Properties predicted by machine learning for known or invented materials (not simulated directly):

glassy As0.24Sb0.3Te0.46 / ML-r2SCAN with HSE06's shift (remark: a learned potential made the glass; this method failed a lab check) / estimated Tauc gap 0.6 eV
Pu2Sn3Sb2N12 (P-4) / ML-r2SCAN+rVV10 / estimated energy gap 0.3 eV